Values estimated by a neural network for possibly hypothetical materials (not simulated directly).

LaCoAl in Pnma by ML-r2SCAN → lowest unscreened intraband plasma energy over electric-field directions 1.84 eV
Y6GaCo in I4/mmm by ML-r2SCAN → reflectance R(λ_dip) 44.3 %
Au3N2 in I4/mmm by ML-r2SCAN → electronic density of states at the Fermi level N(E_F) 0.317 per eV per atom
LaCu2AlS4 in I222, T = 300 K by ML-r2SCAN+rVV10 → κ_lat (grain size 100 nm) 1.09 W m-1 K-1